ML estimates for real and hypothetical materials:

Formula  Space group  Case  Functional  Remark  Result
tetragonal LaIr2Al2 intermetallic  P4/nmm  -  ML-DFT (r2SCAN)  -  bulk elastic modulus 144 GPa
monoclinic thallium gallium oxide (Tl3Ga5O12)  P21  (101) slab, from the bulk band edges  ML-DFT (r2SCAN)  -  ionisation energy 7.21 eV
triclinic SrZnNi(PO4)2  P-1  P vacancy (Va_P) diffusion, ion charge: 3, path: the easiest  ML-r2SCAN on a learned potential's paths  -  migration energy ΔEm 2.21 eV
tetragonal NbNi2 intermetallic  I4/mmm  Ni–Nb antisite pair, charge: 0  ML-DFT (r2SCAN)  -  formation energy of a pair of neighbouring anti-site defects 2.21 eV
Ra2Cu5Si2PdPt4  P2/c  -  ML-DFT (r2SCAN)  -  bulk elastic modulus 101 GPa
glassy gallium aluminum lanthanum oxide (Al/(Ga+Al+La) = 0.36, La/(Ga+Al+La) = 0.07)  -  -  ML-hybrid DFT (HSE06)  a learned potential made the glass  predicted band gap including tail states 4.59 eV
orthorhombic barium copper silicide (Ba2CuSi3)  Fmmm  (011) slab  ML-DFT (r2SCAN)  -  electron work function 2.42 eV
monoclinic Ca8Tl2Si7C2N18  P21/c  N self-interstitial  ML-hybrid DFT (HSE06)  further charges may be stable  (1+/0) defect level above the top of the valence band 0.66 eV
rhombohedral ordered Rb0.5Cs0.5H  R-3m  -  ML-r2SCAN+rVV10  -  mh* 0.90 mₑ
monoclinic SnSi2S6  C2/c  -  ML-r2SCAN0  without LO-TO splitting  top zone-centre optical mode 597 cm^-1
tetragonal AgGaGeS4  I-4  Sb atom occupying a Ge lattice site  ML-hybrid DFT (HSE06)  further charges may be stable  (1+/0) defect level above the top of the valence band 1.61 eV
cubic strontium lithium arsenide (Sr2Li12As7)  F-43m  (100) slab  an ML model of the study of adsorption in HSE06+D4 (starting from r2SCAN+rVV10's structures)  -  adsorption energy E_ads of CO calculated using HSE06 with the D4 dispersion correction -0.78 eV
glassy Ge–Si–S (21 at.% Ge, 15 at.% Si and 64 at.% S)  -  -  ML-r2SCAN+D3  a learned potential made the glass  predicted band gap excluding tail states 2.46 eV
Ge/ZnS0.6875Te0.3125 on In0.25Al0.75As(001)  -  -  ML-HSE06 with spin–orbit coupling  this method failed a lab check  band offset CBM(ZnS0.6875Te0.3125) − CBM(Ge) 0.29 eV
Pnma Ni2Si(001) on F-43m LiAlGe(110)  -  -  ML-r2SCAN+rVV10 with HSE06 band edges  this method failed a lab check  n-type Schottky barrier height 0.25 eV
Cs6Ni2Pb  Immm  -  ML-DFT (r2SCAN)  -  formation energy from the elements 0.08 eV atom⁻¹
Cu(111) on LaScO3(001) (orthorhombic perovskite structure)  -  -  ML-r2SCAN+rVV10 with HSE06 band edges  -  n-type Schottky barrier height 2.49 eV
ScGa in contact with CdZnTe2(001)  -  -  ML-DFT (r2SCAN)  -  interface energy -0.31 J m-2
Au(111) bonded to bixbyite-type Y2O3(110)  -  -  ML-r2SCAN+rVV10  this method failed a lab check  ideal work of separation (W_sep) 0.98 J m-2
trigonal Ba3In3NbSi2O14  P321  (12-31) slab  ML-RPBE  -  energy of adsorption of COOH (GGA-RPBE) -0.26 eV
tetragonal InCu10Pd8Pt intermetallic  P4/mmm  -  ML-DFT (r2SCAN)  -  formation energy from the elements -0.18 eV atom⁻¹
TiCSO5F2  P1  -  ML-hybrid DFT (HSE06)  -  predicted Eg 3.76 eV
glassy SiTaOx (Si:Ta = 61:39)  -  -  ML-r2SCAN+rVV10  a learned potential made the glass  dens. 4.33 g/cc
InSb/GaP on GaAs(001)  -  -  ML-HSE06 with spin–orbit coupling  this method failed a lab check  band offset CBM(GaP) − CBM(InSb) 0.44 eV
monoclinic Cr12Dy5O26(AsO4)  C2  -  ML-r2SCAN+U  -  shear modulus 91 GPa
SrRuO3  Imma  (112) surface  ML-DFT (r2SCAN)  -  r²SCAN adsorption energy of H -1.15 eV
InAs/InSb on ZnTe(110)  -  -  ML-HSE06 with spin–orbit coupling  this method failed a lab check  band offset VBM(InAs) − VBM(InSb) -1.01 eV
AuCu3-type TmIn3(110)/monoclinic ScTaO4(010) interface  -  -  ML-r2SCAN+rVV10 with HSE06 band edges  this method failed a lab check; 4f levels left out  n-type Schottky barrier height 0.81 eV
amorphous W41Nb28Ba24Al7 oxide  -  -  ML-r2SCAN with HSE06's shift  a learned potential made the glass; this method failed a lab check  predicted optical band gap (Tauc) 4.40 eV
rhombohedral bismuth selenide (Bi3Se4)  R-3m  (0001) slab  ML-r2SCAN+rVV10  -  electron work function 4.63 eV
glassy C:H (12 at.% H, 3.221 g/cc)  -  -  ML-r2SCAN+rVV10  a learned potential made the glass  Young's modulus (Y) 719 GPa
monoclinic cesium rubidium thallium fluoride (Cs2Rb3TlF6)  C2/m  Mg atom occupying a Tl lattice site  ML-DD-RSH-CAM  further charges may be stable  (0/1−) defect level above the top of the valence band 6.22 eV